# Neural-network predictions

ML-r2SCAN+rVV10 run on monolayer ZrSe2 on Cd(0001) finished: unrelaxed W_sep = 0.58 J/m^2
ML-r2SCAN run on Y3Mn3Cu6Rh (space group Cmcm), (010) surface finished: surface energy = 1.48 J/m^2
ML-r2SCAN with HSE06 band edges run on TaRuAs (space group F-43m), lithium interstitial, in the growth that favours it most (remark: further charges may be stable) finished: formation energy with the Fermi level at midgap = 1.20 eV
ML-r2SCAN+rVV10 on a learned potential's paths run on Ag2HgSnTe4 (space group I-42m), Ag migration by the interstitial mechanism, path: the easiest finished: E_mig = 0.23 eV
an ML model of a learned potential run on amorphous Ge24Ga9Se43Te24 finished: mass density = 4.68 g/cm³
ML-r2SCAN run on cesium orthotitanate (space group P-1) finished: m_e* = 0.57 m_0
ML-r2SCAN run on Rb2Li2SnO4 (space group P-1), temperature: 300 finished: average lattice thermal conductivity κ_L at 300 K without isotope scattering (Boltzmann transport equation, r2SCAN) = 1.15 W m⁻¹ K⁻¹
ML-PBEsol+U run on Cr2TeO6 (space group P42/mnm) finished: high-frequency dielectric constant ε_∞ = 5.79